Approximate values: calculated results with some random noise added.

Approximate r²SCAN+rVV10 predicts the unrelaxed W_sep for Pd(110)/Sb2Te3 monolayer (remark: the sheet didn't stay whole) to be 4.2 J m⁻².
Estimated rigid work of separation for the Ti3Ru–a-HfO2 interface (remark: a learned potential made the glass) (approximate r²SCAN): 3.89 J m⁻².
For the unrelaxed W_sep of ZrC(100)/GeSe monolayer (remark: the sheet didn't stay whole), approximate r²SCAN+rVV10 yields about 1.10 J m⁻².
What does approximate r²SCAN give for the rigid work of separation of the largely disordered Al3Cd–a-ZrO2 interface, interfacial oxygen 4.5 nm⁻² (remark: a learned potential made the glass)? about 2.6 J m⁻².
Approximate r²SCAN | crystalline Ir3Ru on amorphous Al2O3 with 7 O/nm² between them (remark: a learned potential made the glass) | rigid work of separation | about 0.96 J m⁻²
Applied to TaSe2/PtSe2 monolayer, approximate r²SCAN+rVV10 gives the unrelaxed W_sep as about 0.10 J m⁻².
Entry for largely disordered Pt3La on amorphous Al2O3 with 4.5 O/nm² between them (remark: a learned potential made the glass): approximate r²SCAN rigid work of separation = 2.64 J m⁻².
The approximate r²SCAN+rVV10 number for the unrelaxed W_sep of Pd(111)/PdSe2 monolayer is about 2.16 J m⁻².
Approximate r²SCAN predicts the rigid work of separation for the crystalline Hf3MoN4–a-HfO2 interface (remark: a learned potential made the glass) to be about 3.28 J m⁻².
Q: What is the approximate r²SCAN+rVV10 unrelaxed W_sep for Ir(111)/SnO monolayer? A: 2.36 J m⁻².
Evaluating the unrelaxed W_sep for monolayer HfS2 on Cd(10-10) with approximate r²SCAN+rVV10 gives 0.6 J m⁻².
Result for the crystalline Ta3W–a-ZrO2 interface, interfacial oxygen 2 nm⁻² (remark: a learned potential made the glass), approximate r²SCAN level, rigid work of separation: about 2.9 J m⁻².
[approximate r²SCAN] The rigid work of separation for crystalline Hf3ScN4 on amorphous ZrO2 with 2 O/nm² between them (remark: a learned potential made the glass) is 4.7 J m⁻².
The approximate r²SCAN number for the rigid work of separation of largely disordered AlBa on amorphous HfO2 (remark: a learned potential made the glass) is about 2.1 J m⁻².
Within approximate r²SCAN+rVV10, the unrelaxed W_sep for W(110)/WS2 monolayer comes to about 1.2 J m⁻².
For NbS2/SnS monolayer, the unrelaxed W_sep at the approximate r²SCAN+rVV10 level of theory is 0.4 J m⁻².
The approximate r²SCAN+rVV10 functional places the unrelaxed W_sep for Cd(0001)/GeSe monolayer at 0.37 J m⁻².
